Output of a DFT surrogate for real and hypothetical materials (not calculations).

## amorphous Zr<sub>22.2</sub>Lu<sub>16.8</sub>Si<sub>2.1</sub>O<sub>29.5</sub>N<sub>29.5</sub>
ML-r2SCAN+rVV10 results
remark: a learned potential made the glass
Young's modulus (Y): 134 GPa